Approximate values from a learned model for materials that may not exist.

compound	space group	system	method	remark	result
monoclinic PdGeAs2	P21/c	-	ML-r2SCAN+rVV10	-	incompressibility 92 GPa
C12H22F3OCr	Cc	-	ML-r2SCAN+rVV10	-	effective mass of holes 41 mₑ
monoclinic VNbNiO6	C2/m	-	ML-r²SCAN	without LO-TO splitting	highest phonon wavenumber at q = 0 (without LO–TO splitting) 893 cm^-1
a-BaO-Al2O3-Ta2O5 (17.2 mol% Al2O3 and 15.2 mol% Ta2O5, balance BaO)	-	-	ML-r2SCAN+rVV10	a learned potential made the glass	ΔEf -3.24 eV atom⁻¹
cubic In (indium)	Fd-3m	dilute Sn impurity	ML-r²SCAN	-	dissolution energy from the elemental solute 0.36 eV
cubic TiAs (titanium arsenide)	Fd-3m	(110) face	ML-r2SCAN+rVV10	-	WF 4.30 eV
a-HfO2-ZrO2-Al2O3-SiO2 (23.7 mol% ZrO2, 7.5 mol% Al2O3 and 3.2 mol% SiO2, balance HfO2)	-	-	ML-r2SCAN with HSE06's shift	a learned potential made the glass; this method failed a lab check	predicted band gap energy by the Tauc method 5.39 eV
Rb14SbAs8PtAu7	P-1	(11-1) surface	ML-r2SCAN+rVV10	-	valence band maximum below the vacuum level 2.33 eV